crystal	space group	theory	Drude plasma energy ħΩ_p [eV]
Mn5V4Ta	P4/mmm	ML-r2SCAN	3.92
Ti11Sb5Te7	Imma	ML-r2SCAN	1.78